Surrogate-model predictions for real and hypothetical materials:

Calculations on amorphous zirconium tantalum barium oxide (Ta/(Zr+Ta+Ba) = 0.26, Ba/(Zr+Ta+Ba) = 0.07) with ML-r2SCAN+rVV10 (remark: a learned potential made the glass) yield a mass density of 6.22 g cm⁻³.